Estimates from a network trained on simulations for possibly hypothetical materials (not calculations).

We ran ML-r²SCAN+rVV10 on a-Al0.42Zr0.28Si0.16Hf0.14O1.79 (remark: a learned potential made the glass) and found that its elastic modulus (E) is 130 GPa.
We ran ML-r²SCAN+rVV10 on SrPtIn6 (P-6m2) and found that its bulk modulus K is 57 GPa.
We ran ML-r²SCAN with HSE06 band edges on a hafnium-site vacancy (VHf) in KCuHf2Se5 (Cmcm) (at the allowed chemical potentials that minimize its formation energy) (remark: further charges may be stable) and found that its formation energy with the Fermi level at midgap is 1.5 eV.
When CaLa3Au4 (I4/mmm) is calculated with ML-r²SCAN, the bulk modulus K is 69 GPa.
We ran ML-r²SCAN with HSE06's shift on a-Ta0.46Hf0.38Sc0.16O2.15 (remark: a learned potential made the glass; this method failed a lab check) and found that its estimated Eg (Tauc) is 4.9 eV.
When a-Al0.4Si0.33P0.17B0.1O1.835 is calculated with ML-r²SCAN (remark: a learned potential made the glass), the total dielectric constant (electronic + ionic) is 4.8.
When Sr2CaTeO6 (I4/m) is calculated with ML-r²SCAN+U (remark: without LO-TO splitting), the top zone-centre optical mode is 748 cm^-1.
When the GaSb/AlAsSb (Sb fraction 0.75) heterojunction, strained to InP (001) is calculated with ML-HSE06+SOC (remark: this method failed a lab check), the Ev(first layer) - Ev(second layer) is 0.7 eV.
We ran an ML model of a dielectric-dependent hybrid+SOC on β-Al0.25In0.25Ga1.5O3/β-Al0.5Ga1.5O3 on β-Al0.75In0.25GaO3(010) (remark: this method failed a lab check) and found that its Ec(second layer) - Ec(first layer) is 0.5 eV.
When CaMoO4 (P2/c) is calculated with ML-r²SCAN, the ε∞ (r2SCAN) is 4.2.
We ran ML-r²SCAN on CsRbTa4ZnAg2F29 (R3) and found that its effective mass of a hole (m*h) is 19 m_e.
We ran ML-HSE06 on RaZrGe2O7 (C2) and found that its ion-clamped dielectric constant is 3.4.